{"formula": "La2OSe2", "sg": "P4/nmm", "xc": "ML-HSE06 + spin-orbit coupling", "conduction-band effective mass [mₑ]": 0.46}
{"formula": "SrMgGe", "sg": "Pnma", "case": "Cu on Mg's site, in the growth that favours it most", "xc": "ML-r2SCAN with HSE06 band edges", "remark": "further charges may be stable", "formation energy for EF in the middle of the band gap [eV]": 0.57}
{"formula": "Au3In on amorphous Al2O3", "xc": "ML-r2SCAN", "remark": "a learned potential made the glass", "rigid work of separation [J/m²]": 0.64}
{"formula": "NaSi3As3", "sg": "P1", "xc": "ML-r2SCAN+rVV10", "mh [mₑ]": 0.84}
{"formula": "Ca2MgAsN", "sg": "P21/m", "case": "at T = 300 K", "xc": "ML-r2SCAN", "lattice contribution to thermal conductivity in the isotopically pure limit [W m⁻¹ K⁻¹]": 4.4}
{"formula": "ZnSe (100) (F-43m)/ZnAl2S4 (110) (Fd-3m) junction, lattice match 2", "xc": "ML-r2SCAN+rVV10 with HSE06 band edges", "hole barrier from ZnSe into ZnAl2S4 [eV]": 1.37}
{"formula": "Al0.125Ga0.875P/Hg0.3125Mg0.6875S on In0.25Al0.75P(001)", "xc": "ML-HSE06 + spin-orbit coupling", "remark": "this method failed a lab check", "electron barrier from Al0.125Ga0.875P into Hg0.3125Mg0.6875S [eV]": -0.48}
{"formula": "amorphous Si50Mg29Al14Sr7 oxynitride with 18% N", "xc": "ML-r2SCAN", "remark": "a learned potential made the glass", "static relative permittivity": 7.9}
{"formula": "GaN (10-10) (P63mc)/GaAs (111)B (F-43m) junction, lattice match 2", "xc": "ML-r2SCAN+rVV10 with HSE06 band edges", "hole barrier from GaN into GaAs [eV]": -1.47}
{"formula": "Cd2BeO3 (cadmium beryllium oxide)", "sg": "Cmcm", "xc": "ML-r2SCAN", "estimated energy band gap [eV]": 0.93}
{"formula": "Rh-Ag-Zn compound Rh2AgZn3", "sg": "P4/mmm", "case": "(201) facet", "xc": "ML-RPBE", "DFT-RPBE adsorption energy E_ads of N [eV]": 0.85}
{"formula": "Sr3Si6O12N2", "sg": "P-3", "xc": "ML-r2SCAN", "electronic contribution to the dielectric constant": 2.87}
{"formula": "amorphous Si61Sc21Al15Ti3 oxynitride with 34% N", "xc": "an ML model of a learned potential", "mass density [g/cm3]": 2.92}
{"formula": "BAs (110)/Nb (110) interface", "xc": "ML-r2SCAN+rVV10", "remark": "this method failed a lab check", "interfacial cleavage energy [J/m²]": 3.15}
{"formula": "Ce-Mg-Sc-Sn compound Ce4MgSc3Sn8", "sg": "P-42m", "xc": "ML-r2SCAN", "bulk elastic modulus [GPa]": 60}
{"formula": "a-Si44Se26S30", "xc": "ML-r2SCAN with HSE06's shift", "remark": "a learned potential made the glass; this method failed a lab check", "estimated Tauc band gap [eV]": 2.42}
{"formula": "MgZnSiO4", "sg": "R-3", "case": "(11-23) surface, from the bulk band edges", "xc": "ML-HSE06", "E_vac − E_VBM [eV]": 8.15}
{"formula": "Na2BaSnTe4 (sodium barium tin telluride)", "sg": "I-42m", "xc": "ML-r2SCAN+rVV10", "mh [mₑ]": 0.69}
{"formula": "BaMg2Sb2", "sg": "P-3m1", "xc": "ML-GW (G0W0 from r2SCAN)", "estimated energy band gap [eV]": 1.76}
{"formula": "cubic Laves phase YbNi2", "xc": "ML-PBEsol", "resistivity ρ at 300 K [micro-ohm cm]": 15.9}
{"formula": "amorphous Zr12Si10Ag5Te73", "xc": "ML-r2SCAN+rVV10", "remark": "a learned potential made the glass", "energy of formation from the elements [eV/atom]": -0.11}
{"formula": "La2BiV3O12 (lanthanum bismuth vanadium oxide)", "sg": "P-1", "case": "(110) facet", "xc": "ML-r2SCAN", "surface energy per unit area [J/m²]": 0.58}
{"formula": "Fd-3m ZnCr2O4(100) on C2/m Gd3BiO3(100)", "xc": "ML-r2SCAN+rVV10 with HSE06 band edges", "remark": "4f levels left out", "hole barrier from ZnCr2O4 into Gd3BiO3 [eV]": -3.05}
{"formula": "MgZrI6", "sg": "P-31c", "xc": "ML-r2SCAN+rVV10", "bulk elastic modulus [GPa]": 14.2}
{"formula": "Cs3BaY6F23 (cesium barium yttrium fluoride)", "sg": "C2", "xc": "ML-r2SCAN, quasi-harmonic to first order", "r²SCAN orientation-averaged coefficient of linear thermal expansion at 300 K [×10⁻⁶ K⁻¹]": 17.4}
{"formula": "RuO2 (110)/Re (0001) interface", "xc": "ML-r2SCAN+rVV10", "remark": "this method failed a lab check", "interfacial cleavage energy [J/m²]": 2.99}
{"formula": "La3MnSb3Rh3", "sg": "I4/mmm", "xc": "ML-r2SCAN", "r2SCAN plasma frequency [eV]": 2.26}
{"formula": "Zr48Ta28Ni24 metallic glass", "xc": "ML-r2SCAN", "remark": "a learned potential made the glass", "energy of formation from the elements [eV/atom]": -0.03}
{"formula": "W solute in Pt at 450 K", "xc": "ML-r2SCAN", "free energy of solute segregation to grain boundaries [eV]": -0.05}
{"formula": "monolayer GaSe/ZrC (100)", "xc": "ML-r2SCAN+rVV10", "unrelaxed W_sep [J/m²]": 0.48}
{"formula": "Na2PdCl6", "sg": "P21/c", "case": "(100) surface", "xc": "ML-r2SCAN+rVV10", "surface energy per unit area [J/m²]": 0.21}
{"formula": "Rb2HfO3", "sg": "Pnma", "case": "(101) surface", "xc": "ML-r2SCAN", "E_vac − E_VBM [eV]": 3.31}